Neural-network predictions for possibly hypothetical materials (not simulated directly):

Nb2Rh3Zn [#164] | ML-r2SCAN | resistivity–mean free path product along the worst axis 21 ×10⁻¹⁶ Ω m²
SrY2V7P4 [#2] | ML-r2SCAN | resistivity–mean free path product along the worst axis 66 ×10⁻¹⁶ Ω m²
LaCu5Ga2 [Immm] | ML-r2SCAN | resistivity–mean free path product along the worst axis 15 ×10⁻¹⁶ Ω m²
Ta3In4Fe5Sn7Pt2 [#12] | ML-r2SCAN | resistivity–mean free path product along the worst axis 77 ×10⁻¹⁶ Ω m²
Y2Pt5Ge2Bi [#127] | ML-r2SCAN | resistivity–mean free path product along the worst axis 29 ×10⁻¹⁶ Ω m²
Ni2GeSi6 [#12] | ML-r2SCAN | resistivity–mean free path product along the worst axis 38 ×10⁻¹⁶ Ω m²
Ru8C3O4N [#25] | ML-r2SCAN | resistivity–mean free path product along the worst axis 72 ×10⁻¹⁶ Ω m²
Ag3Zn12Al [#123] | ML-r2SCAN | resistivity–mean free path product along the worst axis 10 ×10⁻¹⁶ Ω m²
Y2Al22VFe [#6] | ML-r2SCAN | resistivity–mean free path product along the worst axis 35 ×10⁻¹⁶ Ω m²
Sr2Ag4SnGe3 [P-4m2] | ML-r2SCAN | resistivity–mean free path product along the worst axis 21 ×10⁻¹⁶ Ω m²
Sr4Ca3ZrPd40 [#2] | ML-r2SCAN | resistivity–mean free path product along the worst axis 23 ×10⁻¹⁶ Ω m²
MnPd8 [#139] | ML-r2SCAN | resistivity–mean free path product along the worst axis 9 ×10⁻¹⁶ Ω m²